| compound | space group | functional | result |
|---|---|---|---|
| SrCaF4 | I41/a | ML-r²SCAN | Debye temperature of the mean phonon frequency 443 K |
| K2NiRh2Se6 | C2/m | ML-HSE | birefringence 1.32 |
| Nb2Zn20Cr3Ga6Sn4Pt5 | P4/mmm | ML-r²SCAN | bulk over shear modulus 2.2 |
| V-In compound V₉In₄ | P4̄3m | ML-r²SCAN | unscreened plasma energy of free electrons 1.5 eV |